Estimates, from a fitted model

Columns: ML-estimated modulus of compression [gigapascals]; ML-estimated average volume per atom [Å³/atom]; ML-estimated Young's modulus E [GPa]; ML-estimated melting temperature T_m [K]
NiN2 (nickel pernitride), 208, 8.34, 315, 1200
Ba0.9Be0.1Te, 32.6, 39.9, 44.4, 1700
NaBi(GeO3)2, 65, 13.77, 87, 1200
Pt3O, 226, 13.77, 157, 1400
Sn0.1V0.97Sb1.9, 85, 20.7, 108, 1200
SrRuF6 [R-3, rhombohedral], 38.3, 13.54, 53, 880
CeSeCl, 63, 25.6, 75, 1600
Ba0.92Ni4Sb5.4Sn6.6, 84, 23.1, 110, 1100
CeAl7Pt2, 112, 17.76, 160, 1700
TbMg2P2, 67, 21.1, 122, 2000
Sc6N5, 191, 12.25, 303, 2900
TlSb3F16, 16.2, 15.53, 25.8, 480
Rb2Cr4S13, 29.5, 21.9, 46.5, 1100
CuBr2O6 [P21, monoclinic], 22.6, 14.69, 38.2, 550
Ba2NiS3 [Pnma, orthorhombic], 45.1, 25.7, 62, 1600
ZrMg3, 52, 22.1, 82, 1200
TiAsO, 125, 13.98, 180, 1500
Li0.9Na0.1, 11.8, 22.9, 8.6, 430
K2IrS3, 35.5, 24.2, 48.9, 1100
Ir2B3, 314, 9.75, 271, 1800
Na2CuCl4, 21.6, 22.6, 24.4, 650
As1.2P0.8O5, 109, 11.30, 182, 1100
NiPtP, 204, 12.70, 110, 1300
AsN2, 54, 13.12, 108, 760